germanium(IV) oxide (space group P-1, no. 2), (001) surface, from the bulk band edges
functional: ML-HSE
ionization energy: 10.27 eV

Hg<sub>4</sub>H<sub>6</sub>Te<sub>3</sub>N<sub>2</sub> (space group P2<sub>1</sub>2<sub>1</sub>2<sub>1</sub>, no. 19)
functional: ML-r²SCAN
high-frequency relative permittivity: 7.62

Cs2Ti3Ge3O12 (space group Cmcm)
functional: ML-r²SCAN
hole eff. mass: 15.0 m0

LiScCd<sub>2</sub>Te<sub>4</sub> (space group P3m1, no. 156)
functional: ML-r²SCAN
ε<sub>∞</sub> (r2SCAN): 7.59

Sr<sub>3</sub>Al<sub>2</sub>N<sub>4</sub> (space group C2/c, no. 15)
functional: ML-HSE06 with spin-orbit coupling
estimated E<sub>g</sub>: 3.12 eV

Mg5Zn (space group P4/mmm)
functional: ML-r²SCAN
plasma frequency ω<sub>p</sub>: 7.90 eV

SrSnGe<sub>2</sub>Te<sub>4</sub> (space group Pmn2<sub>1</sub>, no. 31)
functional: ML-r²SCAN
ε<sub>∞</sub> (r2SCAN): 19.2

amorphous Sc39Te43Se18
functional: ML-r2SCAN+rVV10
remark: a learned potential made the glass
energy of formation: -1.10 eV/atom

a-HfO<sub>2</sub>-TiO<sub>2</sub>-SiO<sub>2</sub> (24 mol% TiO<sub>2</sub> and 20 mol% SiO<sub>2</sub>, balance HfO<sub>2</sub>)
functional: ML-r2SCAN+rVV10
remark: a learned potential made the glass
mass density (ρ): 6.71 g/cc

Ba2InGaO5 (space group Imma), Zn on Ga's site, in the growth that favours it most
functional: ML-r2SCAN with HSE06 band edges
remark: further charges may be stable
defect formation enthalpy with the Fermi energy at midgap: 0.05 eV

Al11S15P (space group P1), P on S's site
functional: ML-r2SCAN with HSE06 band edges
remark: further charges may be stable
charge-state transition level (+/0) referenced to the VBM: 0.63 eV

Fm-3m PaAs(100) on a P4/mmm BaNb<sub>7</sub>O<sub>9</sub>(001) substrate
functional: ML-r2SCAN+rVV10
remark: this method failed a lab check
separation work: 1.67 J m⁻²

GeTe2F12 (space group Pnnm)
functional: ML-r2SCAN+rVV10
formation enthalpy: -2.41 eV/atom

BeC<sub>4</sub>O<sub>4</sub>·4H<sub>2</sub>O (space group Cmcm, no. 63)
functional: ML-HSE
estimated E<sub>g</sub>: 4.53 eV

ZrW (space group Fd-3m, no. 227), Zr vacancy diffusion, path: the easiest
functional: ML-r2SCAN on a learned potential's paths
migration barrier: 0.58 eV

La<sub>2</sub>NiPd<sub>3</sub>Ga<sub>4</sub> (space group P-4m2, no. 115)
functional: ML-r²SCAN
modulus of rigidity (G): 18.0 GPa

Pm-3m NiAl(110) on an I4/mmm CaO<sub>2</sub>(001) substrate
functional: ML-r2SCAN+rVV10
remark: this method failed a lab check
separation work: 5.21 J m⁻²

Zn<sub>2</sub>SnTe<sub>4</sub> (space group I-42m, no. 121), (101) surface
functional: ML-r2SCAN+rVV10
surface energy per unit area: 0.44 J m⁻²

CuNi(CN)<sub>4</sub>·5H<sub>2</sub>O (space group C2/m, no. 12)
functional: ML-r2SCAN+rVV10
bulk modulus B<sub>0</sub>: 26.7 GPa

As<sub>2</sub>Te<sub>2</sub>Se (space group R-3m, no. 166), substitutional S impurity at the As site (SAs)
functional: an ML model of the study of a defect (r2SCAN+rVV10, against HSE06's band edges)
remark: further charges may be stable
mid-gap defect formation energy in the most favourable chemical-potential limit: 1.08 eV

Ba<sub>7</sub>In<sub>2</sub>S<sub>6</sub>F<sub>8</sub> (space group C2/m, no. 12), (010) surface, from the bulk band edges
functional: ML-HSE
ionization energy: 4.79 eV

junction between NaSbO<sub>3</sub> and BaGe<sub>0.75</sub>Hf<sub>0.25</sub>O<sub>3</sub>, coherently strained to (001)-oriented BaTiO<sub>3</sub>
functional: an ML model of a dielectric-dependent hybrid + spin-orbit coupling
remark: this method failed a lab check
conduction band lineup (second layer measured from the first layer): 1.39 eV

a-SiO<sub>2</sub>/a-HfO<sub>2</sub> interface with CsO_x interlayer
functional: ML-r²SCAN
remark: a learned potential made the glass; this method failed a lab check; the HfO2 is largely crystalline
ΔVt: -2.185 V

Mg<sub>2</sub>Bi<sub>3</sub>Ir<sub>5</sub>Se<sub>10</sub> (space group R-3m, no. 166)
functional: ML-r2SCAN+rVV10
modulus of rigidity (G): 40.1 GPa